Estimates, from a fitted model

Columns: ML-estimated bandgap [eV]; ML-estimated Debye temperature [K]; ML-estimated highest phonon frequency [cm⁻¹]; ML-estimated fusion temperature [kelvin]; ML-estimated formation energy [eV/atom]
Ti₆Cu₆H₁₂O₂₄, 2.78 491 2400 1147 -1.85
TaSnRh, 1.37 310 220 1896 -0.51
SiVTe3, 0.39 216 510 1159 -0.39
SrBiAsO₅ (#2), 3.51 297 860 1382 -2.03
BaYb₂Cu₀.₉₅Mg₀.₀₅O₅, 2.66 338 660 2022 -2.93
Ag₂CdSi₀.₂₅Ge₀.₇₅S₄, 2.36 227 480 1155 -0.46
RbPb₂Cl₅, 4.35 147 220 745 -1.50
CaAg₂SnS₄, 1.74 189 360 1142 -0.83
GaSeClO₃, 4.61 254 850 724 -1.40
C₀.₉₆F₀.₀₄O, 4.94 181 2300 197 -0.35
SiMoPbO₆, 3.35 323 1100 1240 -2.19
SrBi₂S₆, 1.09 204 360 1025 -0.65
Sr₂PN₃, 3.39 424 1100 1845 -1.22
BaHBr₀.₉₆P₀.₀₄ (#129), 3.53 207 770 1107 -1.66
PbCN, 2.17 166 2100 831 0.31
Pb₀.₇₉Sr₀.₂₁Se, 0.70 181 100 1364 -0.84